Values estimated by a neural network for real and hypothetical materials (not first-principles results)

With ML-r2SCAN, we obtain for Pt5RuLa6 (space group Cmmm, No. 65) a predicted band gap of 0.0 eV.
Calculations on P-3m1 CaCd2Sb2(0001) on Ibam Na3AgO2(110), fit 2 with ML-r²SCAN+rVV10 (remark: this method failed a lab check) yield a work of separation of 1.0 J/m².
With ML-r2SCAN, we obtain for U3Al11Tc9Ge16 (space group P4/m) a predicted band gap of 0.0 eV.
Calculations on YHfIr2BiTe (space group I-4) with ML-r2SCAN yield a bulk modulus of 131 GPa.
With ML-r²SCAN+rVV10 with HSE06 band edges, we obtain for a Ta2AlC(0001) (P6_3/mmc)/HoNiSb(110) (F-43m) Schottky contact (remark: this method failed a lab check; 4f levels left out) an electron barrier of 0.1 eV.
Calculations on 1L-MoS2 on a Zr(0001) electrode with ML-r²SCAN+rVV10 yield a unrelaxed work of separation of 3.0 J/m².
With ML-r²SCAN+rVV10, we obtain for amorphous Al51N26Si23 oxide (remark: a learned potential made the glass) a formation energy of -2.7 eV/atom.
With ML-r2SCAN, we obtain for a (001)-oriented Pt6Ir6Sn3Cu surface (space group Amm2, No. 38) a surface energy of 1.4 J/m².
With ML-r²SCAN with HSE06 band edges, we obtain for a N dopant on a Se site (N_Se) in Sm4O4Se3 (space group Amm2, No. 38) (remark: further charges may be stable; 4f levels left out) a transition level above valence band (0/-1) of 0.8 eV.
With ML-PBEsol, we obtain for Ta15C14 (space group Immm) a resistivity at 300 K of 26 μΩ cm.
With ML-r²SCAN+rVV10, we obtain for amorphous Y55Zr45 oxide (remark: a learned potential made the glass) a density of 5.3 g/cm³.
Calculations on the (100) surface of SrLu2S4 (space group Pnma) (from the bulk band edges) with ML-r2SCAN yield an ionization potential of 4.7 eV.
Calculations on La3Zn/a-Al2O3 with ML-r2SCAN (remark: a learned potential made the glass; this method failed a lab check) yield an effective work function of 3.4 eV.
With ML-r2SCAN, we obtain for a (110)-oriented ordered In0.5Al0.5N surface (space group Pmc2_1, No. 26) a surface energy of 1.8 J/m².
With ML-r²SCAN with hybrid band edges, we obtain for a GaAs channel with an a-Ta0.8Al0.2O2.3 dielectric (remark: a learned potential made the glass; this method failed a lab check) an electron barrier of 1.3 eV.
With ML-r2SCAN, we obtain for a neutral La vacancy in La2Pd3Si (space group Pmc21) (La-rich) a formation energy of 3.2 eV.
Calculations on a Ti5Si3(10-10) (P6_3/mcm)/SrTe(100) (Fm-3m) Schottky contact with ML-r²SCAN+rVV10 with HSE06 band edges (remark: this method failed a lab check) yield an electron barrier of 0.1 eV.
Calculations on Mg4BaTe4S (space group P2_13, No. 198) (for T = 300 K) with ML-r²SCAN+rVV10 yield an isotopically pure lattice thermal conductivity of 1.1 W/(m K).
With ML-r²SCAN+rVV10, we obtain for C6Ag8N2NiO4S (space group Cmcm, No. 63) a mean electron effective mass of 0.8 electron masses.
With ML-r²SCAN with HSE06 band edges, we obtain for an YGa2/GaAs(100) Schottky junction (remark: this method failed a lab check) an electron barrier of 0.4 eV.
With ML-r2SCAN, we obtain for a (10-10)-oriented ThGe3 surface (space group P6_3/mmc, No. 194) a work function of 3.7 eV.
With ML-r²SCAN+rVV10, we obtain for bilayer TaRuTe4 (remark: this method failed a lab check) a work of separation of 0.36 J/m².
With ML-r2SCAN, we obtain for a CaAl2/Si(100) Schottky junction, with segregated Mg an interface energy of 0.6 J/m².
Calculations on a-Co70Sn17Si13 with ML-r2SCAN (remark: a learned potential made the glass) yield a formation energy of 0.1 eV/atom.